Cs3Ca2F7 (cesium calcium fluoride) [No. 18] | ML-r²SCAN | r2SCAN gap without the coupling 7.1 eV
SrZnF4 (strontium zinc fluoride) [No. 141] | ML-r²SCAN | r2SCAN gap without the coupling 5.6 eV
KNaLa2S4 (potassium sodium lanthanum sulfide) [No. 63] | ML-r²SCAN | r2SCAN gap without the coupling 2.4 eV
CdSnI4 [C2/m] | ML-r²SCAN | r2SCAN gap without the coupling 2.0 eV
Ba4P2Te [No. 122] | ML-r²SCAN | r2SCAN gap without the coupling 1.5 eV
K2Ra2PtWO6 [P321] | ML-r²SCAN | r2SCAN gap without the coupling 1.7 eV
Pd(AsF6)2 [No. 51] | ML-r²SCAN | r2SCAN gap without the coupling 2.2 eV
C11H12Gd2O4Se [P-1] | ML-r²SCAN | r2SCAN gap without the coupling 3.1 eV
Sr3Al3SbSi2O14 [No. 150] | ML-r²SCAN | r2SCAN gap without the coupling 4.9 eV
K2Zn2W3O12 (potassium zinc tungsten oxide) [No. 14] | ML-r²SCAN | r2SCAN gap without the coupling 4.3 eV
CaAgScSeS2 [No. 63] | ML-r²SCAN | r2SCAN gap without the coupling 1.3 eV
KLiZnH4 [P21/m] | ML-r²SCAN | r2SCAN gap without the coupling 4.7 eV
ScCuGeSe2S [No. 63] | ML-r²SCAN | r2SCAN gap without the coupling 0.9 eV
InP3O9 [No. 15] | ML-r²SCAN | r2SCAN gap without the coupling 5.5 eV
KLaP4O12 [No. 4] | ML-r²SCAN | r2SCAN gap without the coupling 5.9 eV
Tl2Ga2Br9Cl3 [No. 1] | ML-r²SCAN | r2SCAN gap without the coupling 1.8 eV
C14H8Se4 [Cc] | ML-r²SCAN | r2SCAN gap without the coupling 2.3 eV
C10H15Mg3Se4 [No. 7] | ML-r²SCAN | r2SCAN gap without the coupling 3.1 eV
LaH2I [No. 164] | ML-r²SCAN | r2SCAN gap without the coupling 2.7 eV
Na2CaBa(PO4)2 [No. 14] | ML-r²SCAN | r2SCAN gap without the coupling 6.0 eV
K2PdSeS [No. 44] | ML-r²SCAN | r2SCAN gap without the coupling 1.2 eV
Na6WNiAs4 (sodium tungsten nickel arsenide) [No. 23] | ML-r²SCAN | r2SCAN gap without the coupling 0.6 eV
FeAs2 [Pa-3] | ML-r²SCAN | r2SCAN gap without the coupling 0.3 eV
C10H6IClO2 [No. 2] | ML-r²SCAN | r2SCAN gap without the coupling 2.9 eV
C13H13BrAs2O3 [P-1] | ML-r²SCAN | r2SCAN gap without the coupling 3.6 eV
ThH2F2 [R-3m] | ML-r²SCAN | r2SCAN gap without the coupling 3.5 eV
Ca3La2N4 (calcium lanthanum nitride) [No. 12] | ML-r²SCAN | r2SCAN gap without the coupling 0.3 eV
Ag4SiO4 [No. 2] | ML-r²SCAN | r2SCAN gap without the coupling 0.6 eV
K3Li2Sn6Cl7F12 [No. 123] | ML-r²SCAN | r2SCAN gap without the coupling 3.1 eV
K2CdSiTe4 [No. 121] | ML-r²SCAN | r2SCAN gap without the coupling 1.4 eV
WSeF4 [No. 29] | ML-r²SCAN | r2SCAN gap without the coupling 2.6 eV
BaSrCe2O6 (barium strontium cerium oxide) [No. 148] | ML-r²SCAN | r2SCAN gap without the coupling 2.6 eV